Output of a DFT surrogate for real and hypothetical materials

Task: estimate the ML-r²SCAN with HSE06's shift result for amorphous Zr₀.₇₄Ti₀.₂₆OxNy (N/(N+O) = 0.4) (remark: a learned potential made the glass; this method failed a lab check).
Answer: predicted band gap energy by the Tauc method 3.10 eV

Task: estimate the ML-r²SCAN with HSE06's shift result for amorphous Si71Ta26Cu3 oxide (remark: a learned potential made the glass; this method failed a lab check).
Answer: predicted band gap energy by the Tauc method 5.25 eV

Task: estimate the ML-r²SCAN with HSE06's shift result for amorphous Ge₃₆Se₂₂Si₃₉Te₃ (remark: a learned potential made the glass; this method failed a lab check).
Answer: predicted band gap energy by the Tauc method 0.90 eV

Q: What does ML-r²SCAN with HSE06's shift give for amorphous B₀.₇₉Hf₀.₂₁O₁.₆₀₅ (remark: a learned potential made the glass; this method failed a lab check)?
A: The predicted band gap energy by the Tauc method is 6.50 eV.

Q: What does ML-r²SCAN with HSE06's shift give for amorphous Si₀.₅₁Al₀.₁₇B₀.₁₇Ti₀.₁₅O₁.₈₃ (remark: a learned potential made the glass; this method failed a lab check)?
A: The predicted band gap energy by the Tauc method is 4.68 eV.

Q: What does ML-r²SCAN with HSE06's shift give for amorphous Fe74B20Mo6 oxide (remark: a learned potential made the glass; this method failed a lab check)?
A: The predicted band gap energy by the Tauc method is 3.88 eV.

Q: What does ML-r²SCAN with HSE06's shift give for amorphous Al₀.₄₉Hf₀.₂₇Y₀.₂₄OxNy (N/(N+O) = 0.5) (remark: a learned potential made the glass; this method failed a lab check)?
A: The predicted band gap energy by the Tauc method is 3.74 eV.

Q: What does ML-r²SCAN with HSE06's shift give for amorphous As27Sb13Ge15Te45 (remark: a learned potential made the glass; this method failed a lab check)?
A: The predicted band gap energy by the Tauc method is 0.62 eV.

Q: What does ML-r²SCAN with HSE06's shift give for amorphous Ge₄Si₃₈Te₅₈ (remark: a learned potential made the glass; this method failed a lab check)?
A: The predicted band gap energy by the Tauc method is 1.16 eV.

Q: What does ML-r²SCAN with HSE06's shift give for amorphous La₀.₄₇Nb₀.₃₈Ba₀.₁₅O₁.₈₀₅ (remark: a learned potential made the glass; this method failed a lab check)?
A: The predicted band gap energy by the Tauc method is 4.79 eV.

Q: What does ML-r²SCAN with HSE06's shift give for amorphous B₀.₄₄Y₀.₂₉Ta₀.₁₇Si₀.₁O₁.₇₂ (remark: a learned potential made the glass; this method failed a lab check)?
A: The predicted band gap energy by the Tauc method is 5.36 eV.

Task: estimate the ML-r²SCAN with HSE06's shift result for amorphous La₀.₆₂P₀.₁₉Ba₀.₁₉O₁.₅₉₅ (remark: a learned potential made the glass; this method failed a lab check).
Answer: predicted band gap energy by the Tauc method 5.15 eV

Task: estimate the ML-r²SCAN with HSE06's shift result for amorphous Ta44B38Al18 oxide (remark: a learned potential made the glass; this method failed a lab check).
Answer: predicted band gap energy by the Tauc method 4.97 eV

Q: What does ML-r²SCAN with HSE06's shift give for amorphous Ge₃₈Se₅₆Y₆ (remark: a learned potential made the glass; this method failed a lab check)?
A: The predicted band gap energy by the Tauc method is 1.36 eV.

Task: estimate the ML-r²SCAN with HSE06's shift result for amorphous Hf₀.₇₅Si₀.₂₅OxNy (N/(N+O) = 0.2) (remark: a learned potential made the glass; this method failed a lab check).
Answer: predicted band gap energy by the Tauc method 4.24 eV

Q: What does ML-r²SCAN with HSE06's shift give for amorphous Sb15Se29S35Ba21 (remark: a learned potential made the glass; this method failed a lab check)?
A: The predicted band gap energy by the Tauc method is 1.97 eV.

Task: estimate the ML-r²SCAN with HSE06's shift result for amorphous Si18Ge8Te38Se36 (remark: a learned potential made the glass; this method failed a lab check).
Answer: predicted band gap energy by the Tauc method 1.05 eV

Q: What does ML-r²SCAN with HSE06's shift give for amorphous Si15Te68S17 (remark: a learned potential made the glass; this method failed a lab check)?
A: The predicted band gap energy by the Tauc method is 0.70 eV.

Q: What does ML-r²SCAN with HSE06's shift give for amorphous Sc₀.₅₉Hf₀.₄₁O₁.₇₀₅ (remark: a learned potential made the glass; this method failed a lab check)?
A: The predicted band gap energy by the Tauc method is 5.42 eV.

Task: estimate the ML-r²SCAN with HSE06's shift result for amorphous Ba₇Se₉₀Si₃ (remark: a learned potential made the glass; this method failed a lab check).
Answer: predicted band gap energy by the Tauc method 1.47 eV

Task: estimate the ML-r²SCAN with HSE06's shift result for amorphous S₃₀Sb₆₁Se₉ (remark: a learned potential made the glass; this method failed a lab check).
Answer: predicted band gap energy by the Tauc method 0.56 eV

Task: estimate the ML-r²SCAN with HSE06's shift result for amorphous Si85Ca15 oxide (remark: a learned potential made the glass; this method failed a lab check).
Answer: predicted band gap energy by the Tauc method 6.99 eV

Q: What does ML-r²SCAN with HSE06's shift give for amorphous Hf73Lu21Zn6 oxide (remark: a learned potential made the glass; this method failed a lab check)?
A: The predicted band gap energy by the Tauc method is 5.40 eV.

Task: estimate the ML-r²SCAN with HSE06's shift result for amorphous Ge₄₁S₂₄Te₃₅ (remark: a learned potential made the glass; this method failed a lab check).
Answer: predicted band gap energy by the Tauc method 0.64 eV

Q: What does ML-r²SCAN with HSE06's shift give for amorphous Ge26Sb14Se60 (remark: a learned potential made the glass; this method failed a lab check)?
A: The predicted band gap energy by the Tauc method is 1.41 eV.

Q: What does ML-r²SCAN with HSE06's shift give for amorphous Te₀.₇₄Hf₀.₂₁Ti₀.₀₅O₂ (remark: a learned potential made the glass; this method failed a lab check)?
A: The predicted band gap energy by the Tauc method is 3.67 eV.

Task: estimate the ML-r²SCAN with HSE06's shift result for amorphous Ti₀.₃₈Ta₀.₃₃La₀.₁₈Zr₀.₁₁O₂.₀₇₅ (remark: a learned potential made the glass; this method failed a lab check).
Answer: predicted band gap energy by the Tauc method 4.37 eV

Task: estimate the ML-r²SCAN with HSE06's shift result for amorphous Hf₀.₇₆La₀.₂₄OxNy (N/(N+O) = 0.33) (remark: a learned potential made the glass; this method failed a lab check).
Answer: predicted band gap energy by the Tauc method 3.54 eV

Task: estimate the ML-r²SCAN with HSE06's shift result for amorphous Si13As3Te52Ge32 (remark: a learned potential made the glass; this method failed a lab check).
Answer: predicted band gap energy by the Tauc method 0.59 eV

Task: estimate the ML-r²SCAN with HSE06's shift result for amorphous Si41Hf41Sr18 oxide (remark: a learned potential made the glass; this method failed a lab check).
Answer: predicted band gap energy by the Tauc method 6.00 eV

Q: What does ML-r²SCAN with HSE06's shift give for amorphous Al₀.₅₅Nb₀.₄₅O₁.₉₅ (remark: a learned potential made the glass; this method failed a lab check)?
A: The predicted band gap energy by the Tauc method is 4.36 eV.

Task: estimate the ML-r²SCAN with HSE06's shift result for amorphous Nb₀.₉₃Ti₀.₀₇O₂.₄₆₅ (remark: a learned potential made the glass; this method failed a lab check).
Answer: predicted band gap energy by the Tauc method 4.13 eV